Machine-learning estimates, not calculations

With surrogate r²SCAN+rVV10, we obtain for hexagonal Ti2AlC(0001)/rhombohedral Ni3C(10-14) an interfacial work of separation of 5.07 J/m^2.

Calculations on tetragonal CoPt(100)/cubic CdS(111)B with surrogate r²SCAN+rVV10 (remark: this method failed a lab check: work of separation) yield an interfacial work of separation of 2.1 J/m^2.

Calculations on P42/mnm CoGa3(100) on P21/c Co2Al9(001) with surrogate r²SCAN+rVV10 yield an interfacial work of separation of 3.17 J/m^2.

Calculations on a film of CuAu(101) on B-terminated ScB2(0001) with surrogate r²SCAN+rVV10 (remark: this method has passed no lab check, and failed one on pairs that react) yield an interfacial work of separation of 3.4 J/m^2.

Calculations on Fm-3m Al(100) on R-3m LiPb(10-11) with surrogate r²SCAN+rVV10 yield an interfacial work of separation of 1.09 J/m^2.

With surrogate r²SCAN+rVV10, we obtain for hexagonal MnBi(10-10)/cubic ZnS(110) (remark: this method failed a lab check: work of separation) an interfacial work of separation of 0.34 J/m^2.

With surrogate r²SCAN+rVV10, we obtain for Cu3Au(111) on MgB2(10−11) (aluminium diboride structure) (remark: this method has passed no lab check, and failed one on pairs that react) an interfacial work of separation of 2.68 J/m^2.

Calculations on rock-salt HoN(100)/cubic ZnSe(100) with surrogate r²SCAN+rVV10 yield an interfacial work of separation of 1.04 J/m^2.

With surrogate r²SCAN+rVV10, we obtain for cubic LuPd(100)/tetragonal Bi2OS2(001) (remark: this method failed a lab check: work of separation) an interfacial work of separation of 3.3 J/m^2.

With surrogate r²SCAN+rVV10, we obtain for cubic ZrN(100)/cubic PdCu3(110) an interfacial work of separation of 2.44 J/m^2.

Calculations on cubic K2PtCl6(100)/hexagonal LiO(10-12) with surrogate r²SCAN+rVV10 yield an interfacial work of separation of 0.76 J/m^2.

Calculations on tetragonal SrGa4(103)/fcc Rh(111) with surrogate r²SCAN+rVV10 yield an interfacial work of separation of 3.15 J/m^2.

Calculations on scheelite CaWO4(101)/orthorhombic SrN6(113) with surrogate r²SCAN+rVV10 yield an interfacial work of separation of 0.77 J/m^2.

With surrogate r²SCAN+rVV10, we obtain for cubic GaAs(111)B/cubic AlAs(111)B an interfacial work of separation of 1.58 J/m^2.

With surrogate r²SCAN+rVV10, we obtain for cubic Laves phase PrPt2(110)/orthorhombic Ca3AsN(100) (remark: this method failed a lab check: work of separation) an interfacial work of separation of 1.92 J/m^2.

With surrogate r²SCAN+rVV10, we obtain for Fm-3m Au(110) on P6/mmm TiB2(10-12) an interfacial work of separation of 3.47 J/m^2.

Calculations on Pm-3m VIr3(100) on C2/m TaAs2(20-1) with surrogate r²SCAN+rVV10 yield an interfacial work of separation of 3.92 J/m^2.

Calculations on rosiaite-type PbSb2O6(10-11)/rhombohedral Ba2NF(01-12) with surrogate r²SCAN+rVV10 yield an interfacial work of separation of 1.06 J/m^2.

Calculations on orthorhombic Bi2S3(100)/trigonal La2O2Se(0001) with surrogate r²SCAN+rVV10 yield an interfacial work of separation of 0.54 J/m^2.

With surrogate r²SCAN+rVV10, we obtain for NaTl-type LiGa(111)/rock-salt MgO(100) (remark: this method failed a lab check: work of separation) an interfacial work of separation of 0.7 J/m^2.

Calculations on orthorhombic V2B3(111)/hexagonal NbAu2(10-10) with surrogate r²SCAN+rVV10 yield an interfacial work of separation of 4.83 J/m^2.

Calculations on Pm-3n Nb3Ge(111) on Fd-3m Ge(111) with surrogate r²SCAN+rVV10 (remark: this method failed a lab check: work of separation) yield an interfacial work of separation of 3.14 J/m^2.

With surrogate r²SCAN+rVV10, we obtain for Fm-3m Rh(110) on R-3m NaYS2(0001) (remark: this method failed a lab check: work of separation) an interfacial work of separation of 0.96 J/m^2.

With surrogate r²SCAN+rVV10, we obtain for hexagonal Mo2GaC(0001)/rhombohedral KErTe2(10-14) (remark: this method failed a lab check: work of separation) an interfacial work of separation of 1.84 J/m^2.

With surrogate r²SCAN+rVV10, we obtain for P4/mmm CuAu(110) on Fm-3m LaH2(111) an interfacial work of separation of 2.29 J/m^2.

With surrogate r²SCAN+rVV10, we obtain for I4/mcm Mo5Si3(101) on P-31m Ta2N(10-10) an interfacial work of separation of 4.92 J/m^2.

Calculations on orthorhombic Fe3Al2Si4(010)/orthorhombic Ca2Si(001) with surrogate r²SCAN+rVV10 (remark: this method failed a lab check: work of separation) yield an interfacial work of separation of 1.8 J/m^2.

With surrogate r²SCAN+rVV10, we obtain for orthorhombic Cu2SnTe3(010)/hexagonal Pd2Si(10-10) an interfacial work of separation of 1.32 J/m^2.

With surrogate r²SCAN+rVV10, we obtain for tetragonal La2O2Te(101)/rhombohedral NaYS2(0001) an interfacial work of separation of 1.31 J/m^2.

With surrogate r²SCAN+rVV10, we obtain for tetragonal CuAl2(101)/hexagonal V2AlC(0001) an interfacial work of separation of 4.08 J/m^2.

Calculations on a film of Ni(111) on V-terminated V3Si(111) with surrogate r²SCAN+rVV10 (remark: this method has passed no lab check, and failed one on pairs that react) yield an interfacial work of separation of 4.45 J/m^2.

With surrogate r²SCAN+rVV10, we obtain for cubic LaNi2(111)/hexagonal Cr2AlC(0001) an interfacial work of separation of 3.03 J/m^2.